Values estimated by a neural network for possibly hypothetical materials (not simulated directly)

When a-Si0.85La0.15O1.424N0.334 is calculated with ML-HSE06 hybrid DFT (remark: a learned potential made the glass), the predicted band gap including tail states is 4.71 eV.
We ran ML-HSE06 hybrid DFT on a-Si0.86Ti0.14O1.286N0.476 (remark: a learned potential made the glass) and found that its predicted band gap including tail states is 3.18 eV.
We ran ML-HSE06 hybrid DFT on a-Ge32Sb12Se56 (remark: a learned potential made the glass) and found that its predicted gap without tail states is 1.92 eV.
When amorphous La58Al21As21 oxide is calculated with ML-HSE06 hybrid DFT (remark: a learned potential made the glass), the predicted band gap including tail states is 5.08 eV.
When a-Si0.46Ti0.29La0.25O1.607N0.179 is calculated with ML-HSE06 hybrid DFT (remark: a learned potential made the glass), the predicted band gap including tail states is 3.94 eV.
When amorphous Se82Al18 oxide is calculated with ML-HSE06 hybrid DFT (remark: a learned potential made the glass), the predicted band gap including tail states is 4.42 eV.
We ran ML-r²SCAN+D3 on a-Si39Ge15Se46 (remark: a learned potential made the glass) and found that its predicted gap without tail states is 1.69 eV.
When a-Se25S75 is calculated with ML-HSE06 hybrid DFT (remark: a learned potential made the glass), the predicted gap without tail states is 3.01 eV.